| formula | symmetry | case | functional | remark | result |
|---|---|---|---|---|---|
| AsRa4SbTe | R-3m, No. 166 | - | ML-r²SCAN+rVV10 | - | formation enthalpy -1.39 eV/atom |
| AgBaLaSeTe2 | Cmcm, No. 63 | - | ML-r2SCAN meta-GGA | - | G-modulus 21.5 GPa |
| (Al,Ra)Ox-inserted amorphous SiO2/HfO2 (inserted cations: 50% Al, 50% Ra) | - | - | ML-r2SCAN meta-GGA | a learned potential made the glass; this method failed a lab check; the HfO2 is largely crystalline | change in threshold voltage -0.607 V |
| Ta2Ni3S8 | Pbam | Fe on Ta's site | ML-r²SCAN with HSE06 band edges | further charges may be stable | (+/0) thermodynamic transition level above the valence band edge 0.39 eV |
| Ba7Ca8Pd8Y(2 0 1) slab | P2_1/m, No. 11 | - | ML-RPBE | - | CH3 adsorption energy (RPBE) 0.40 eV |
| Pmc21 ScAlN2(010) [wurtzite (10-10)] on Fm-3m CeO2(110) | - | - | ML-r²SCAN+rVV10 with HSE06 band edges | - | VBO (ScAlN2 − CeO2) 1.66 eV |
| ordered Hg0.5Zn0.5S | Cm, No. 8 | - | ML-r²SCAN and r²SCAN+rVV10 | - | high-frequency relative permittivity 7.07 |
| Ce(001)/polar orthorhombic hafnia-structured ZrO2(110) | - | - | ML-r²SCAN+rVV10 | this method failed a lab check | W_sep 1.99 J/m2 |
| amorphous La71Sr29 oxide | - | - | ML-r²SCAN with HSE06's shift | a learned potential made the glass; this method failed a lab check | estimated optical band gap Eg from the Tauc plot 4.56 eV |
| Zr | P6_3/mmc, No. 194 | isolated Si solute atom | ML-r2SCAN meta-GGA | - | enthalpy of solution from the pure element -0.98 eV |
| SnTmZr(0 0 1) slab | I4/mmm, No. 139 | - | ML-DFT (PBEsol) | - | E_vac − EF 3.23 eV |
| Mg2BrCl3 | R-3m | interstitial Mg, in the growth that favours it most | ML-r²SCAN+rVV10 with HSE06 band edges | further charges may be stable | defect formation energy at mid-gap -0.42 eV |
| Na8PbO6 | R-3 | - | ML-r2SCAN meta-GGA | without LO-TO splitting | highest optical phonon frequency at Γ 483 cm-1 |
| junction between Sr0.5Ca0.5SnO3 and PbSnO3 (substrate: SrSnO3(001)) | - | - | an ML model of a dielectric-dependent hybrid + spin-orbit coupling | this method failed a lab check | CBO (PbSnO3 − Ca0.5Sr0.5SnO3) -0.13 eV |
| HgSe2Sr2 | P4/nmm, No. 129 | neutral V_Se defect, at the Se-rich extreme | ML-r²SCAN+rVV10 | - | ΔEf 3.83 eV |
| Hf–W–Ta–O glass (21.3 at.% Hf, 4.9 at.% W, 4.6 at.% Ta and 69.1 at.% O) | - | - | ML-r2SCAN meta-GGA | a learned potential made the glass | static relative permittivity 16.9 |